Surrogate-model predictions for known or invented materials (not first-principles results)

When layered perovskite Rb2NiF4 is calculated with ML-r2SCAN meta-GGA, the E_b (electron polaron) is 267 meV.
We ran ML-r2SCAN meta-GGA on TmWN3 (P21/m) and found that its E_b (electron polaron) is 83 meV.
When Ba2Zr3WF20 (P1) is calculated with ML-r2SCAN meta-GGA, the E_b (electron polaron) is 305 meV.
We ran ML-r2SCAN meta-GGA on As4 N7 Rb1 (Pnma) and found that its E_b (electron polaron) is 86 meV.
We ran ML-r²SCAN+rVV10 and r²SCAN on Al1 Mg2 Na1 S4 (I-42m) and found that its E_b (electron polaron) is 50 meV.
When Au1 C1 Ca3 F2 N1 (P-1) is calculated with ML-r2SCAN meta-GGA, the E_b (electron polaron) is 93 meV.
When Mo1 N3 Sc1 (Ima2) is calculated with ML-r2SCAN meta-GGA, the E_b (electron polaron) is 69 meV.
We ran ML-r2SCAN meta-GGA on La1 Mg2 N4 Nb1 (Pmn21) and found that its E_b (electron polaron) is 88 meV.
When Y2AlCr2F15 (R-3) is calculated with ML-r2SCAN meta-GGA, the E_b (electron polaron) is 359 meV.
When Ge1 Mg1 Te2 (R-3m) is calculated with ML-r2SCAN meta-GGA, the E_b (electron polaron) is 16 meV.
When Ga4 Ge1 P4 Se1 (R3m) is calculated with ML-r2SCAN meta-GGA, the E_b (electron polaron) is 9 meV.
We ran ML-r²SCAN+rVV10 and r²SCAN on In2 Mg1 Se2 Te2 (R-3m) and found that its E_b (electron polaron) is 10 meV.
When Mg2 Nb1 Ni3 Sb3 (P2) is calculated with ML-r2SCAN meta-GGA, the E_b (electron polaron) is 9 meV.
When Gd2Zn2O5 (Pnma) is calculated with ML-r2SCAN meta-GGA, the E_b (electron polaron) is 109 meV.
We ran ML-r2SCAN meta-GGA on MnCO2 (C2/m) and found that its E_b (electron polaron) is 251 meV.
When Ca2 N2 Sr1 (P-3m1) is calculated with ML-r²SCAN+rVV10 and r²SCAN, the E_b (electron polaron) is 69 meV.